Machine-learning estimates, not calculations

Formula, Theory, Remark, Result
CoGa3(111) [P4_2/mnm]/SrCl2(111) [Fm-3m], ML-predicted r²SCAN+rVV10, this method failed a lab check: work of separation, interface separation energy 0.39 J/m²
TmIn3(111) [Pm-3m]/CaMg2Bi2(0001) [P-3m1], ML-predicted r²SCAN+rVV10, this method failed a lab check: work of separation, interface separation energy 0.98 J/m²
Mg(0001)/diamond-structured C(001) stack, ML-predicted r²SCAN+rVV10, this method failed its lab check, work of interfacial separation per unit area 2.37 J/m²
Nb3Sn(110) [Pm-3n]/MgCN2(11-20) [R-3m], ML-predicted r²SCAN+rVV10, this method failed a lab check: work of separation, interface separation energy 1.39 J/m²
SrAl4O7(001) [C2/c]/KHgF3(110) [Pm-3m], ML-predicted r²SCAN+rVV10, -, interface separation energy 2.18 J/m²
Au(110) [Fm-3m]/Cu3Sn(100) [Pmmn], ML-predicted r²SCAN+rVV10, -, interface separation energy 2.38 J/m²
AlAs(110) [F-43m]/CdZnTe2(100) [P-4m2] [zincblende (110)], ML-predicted r²SCAN+rVV10, -, interface separation energy 0.41 J/m²
ThNi2(10-10) [P6/mmm]/Cs2PbCl6(110) [Fm-3m], ML-predicted r²SCAN+rVV10, this method failed a lab check: work of separation, interface separation energy 1.75 J/m²
LaCuO3(01-12) [R-3c]/BaTiO3(110) [P4mm], ML-predicted r²SCAN+rVV10, this method failed a lab check: work of separation, interface separation energy 1.92 J/m²
TmAu(110) [Pm-3m]/W(110) [Pm-3n], ML-predicted r²SCAN+rVV10, -, interface separation energy 3.58 J/m²
SnSe2(0001) [P-3m1]/RbBr(100) [Fm-3m], ML-predicted r²SCAN+rVV10, -, interface separation energy 0.22 J/m²
Rh(111) [Fm-3m]/TiSi2(010) [Fddd], ML-predicted r²SCAN+rVV10, -, interface separation energy 4.6 J/m²
Al(001)/MoB2(10−14) stack, ML-predicted r²SCAN+rVV10, "this method has passed no lab check, and failed one on pairs that react", work of interfacial separation per unit area 2.86 J/m²
DyH2(110) [Fm-3m]/CaS(100) [Fm-3m], ML-predicted r²SCAN+rVV10, this method failed a lab check: work of separation, interface separation energy 0.55 J/m²
YIr2(110) [Fd-3m]/RhF3(01-12) [R-3c], ML-predicted r²SCAN+rVV10, this method failed a lab check: work of separation, interface separation energy 3.35 J/m²
KLaO2(0001) [R-3m]/SrF2(111) [Fm-3m], ML-predicted r²SCAN+rVV10, -, interface separation energy 0.16 J/m²
Pb(111)/V2C(111) stack, ML-predicted r²SCAN+rVV10, "this method has passed no lab check, and failed one on pairs that react", work of interfacial separation per unit area 2.05 J/m²
Co(0001) [P6_3/mmc]/TlF(100) [Pbcm], ML-predicted r²SCAN+rVV10, this method failed a lab check: work of separation, interface separation energy 0.88 J/m²
Pb(111)/Ni2Si(100) stack, ML-predicted r²SCAN+rVV10, "this method has passed no lab check, and failed one on pairs that react", work of interfacial separation per unit area 1.85 J/m²
IrO2(110) [P4_2/mnm]/ScNi2(100) [Fd-3m], ML-predicted r²SCAN+rVV10, -, interface separation energy 4.44 J/m²
Y5Ge3(10-10) [P6_3/mcm]/AlB2(0001) [P6/mmm], ML-predicted r²SCAN+rVV10, -, interface separation energy 3.39 J/m²
NiSb(10-10) [P6_3/mmc]/TiB2(0001) [P6/mmm], ML-predicted r²SCAN+rVV10, -, interface separation energy 3.27 J/m²
NdTe(100) [Fm-3m]/CaUO4(01-12) [R-3m], ML-predicted r²SCAN+rVV10, this method failed a lab check: work of separation, interface separation energy 1.34 J/m²
Ba(110)/TiC(001) stack, ML-predicted r²SCAN+rVV10, "this method has passed no lab check, and failed one on pairs that react", work of interfacial separation per unit area 1.38 J/m²